Machine-learning estimates, not calculations

[estimated r2SCAN+rVV10] cubic Rb2PtCl6(111) with a fcc Cu(100) overlayer (remark: this method failed a lab check: work of separation): separation work = 0.79 J m-2
[estimated r2SCAN+rVV10] orthorhombic FeSe2(001) with a hexagonal InGaO3(0001) overlayer: separation work = 1.2 J m-2
[estimated r2SCAN+rVV10] Pt3Sn(111)/RuSi(110) (remark: this method has passed no lab check, and failed one on pairs that react): ideal work of separation (W_sep) = 3.17 J m-2
[estimated r2SCAN+rVV10] Fm-3m Rb2S(111) on Fm-3m PbF2(111): separation work = 0.32 J m-2
[estimated r2SCAN+rVV10] cubic InP(111)B with a fcc Ac(111) overlayer (remark: this method failed a lab check: work of separation): separation work = 2.42 J m-2
[estimated r2SCAN+rVV10] cubic Ge(100) with a hexagonal NiSb(0001) overlayer (remark: this method failed a lab check: work of separation): separation work = 2.82 J m-2
[estimated r2SCAN+rVV10] C15 YRh2(110) with a cubic ZrN(100) overlayer: separation work = 2.8 J m-2
[estimated r2SCAN+rVV10] cubic Rb2TeCl6(111) with a trigonal BiPO4(0001) overlayer: separation work = 0.36 J m-2
[estimated r2SCAN+rVV10] P63/mmc AuSn(0001) on Pm-3m YAg(100): separation work = 3.54 J m-2
[estimated r2SCAN+rVV10] orthorhombic KAuO2(011) with a rock-salt MgO(100) overlayer: separation work = 0.76 J m-2
[estimated r2SCAN+rVV10] Cmcm YSi(010) on I4/mmm In(101): separation work = 1.61 J m-2
[estimated r2SCAN+rVV10] hexagonal CuScO2(11-20) with a B2 TbMg(110) overlayer (remark: this method failed a lab check: work of separation): separation work = 1.96 J m-2
[estimated r2SCAN+rVV10] P42/mnm TaO2(101) on Imm2 Cu2SnTe3(121): separation work = 1.36 J m-2
[estimated r2SCAN+rVV10] fluorite-type NiSi2(111) with a hexagonal HfB2(11-20) overlayer: separation work = 2.95 J m-2
[estimated r2SCAN+rVV10] Ni(111)/MoO2(010) (remark: this method has passed no lab check, and failed one on pairs that react): ideal work of separation (W_sep) = 1.85 J m-2
[estimated r2SCAN+rVV10] Li(110)/AlF3(11−20) (remark: this method failed a lab check: a work of adhesion's change between two substrates): ideal work of separation (W_sep) = 0.98 J m-2
[estimated r2SCAN+rVV10] Im-3m Ta(100) on P4/mmm MnGa(001): separation work = 4.03 J m-2
[estimated r2SCAN+rVV10] perovskite NdRhO3(100) with an orthorhombic Ru4Si3(001) overlayer (remark: this method failed a lab check: work of separation): separation work = 3.17 J m-2
[estimated r2SCAN+rVV10] rhombohedral CaCN2(11-20) with a η′-Cu6Sn5(110) overlayer (remark: this method failed a lab check: work of separation): separation work = 0.79 J m-2
[estimated r2SCAN+rVV10] orthorhombic LaGaO3(110) with a hexagonal AlN(11-20) overlayer: separation work = 2.28 J m-2
[estimated r2SCAN+rVV10] chalcopyrite ZnSnSb2(100) with a hexagonal WN(10-10) overlayer (remark: this method failed a lab check: work of separation): separation work = 0.44 J m-2
[estimated r2SCAN+rVV10] P-421m BaS3(101) on P-62m CaAgP(10-10): separation work = 1.3 J m-2
[estimated r2SCAN+rVV10] P42/mnm TaO2(110) on R-3m TlErS2(0001) (remark: this method failed a lab check: work of separation): separation work = 0.53 J m-2
[estimated r2SCAN+rVV10] cementite-type Cr3C(011) with a β-WP2(010) overlayer: separation work = 3.79 J m-2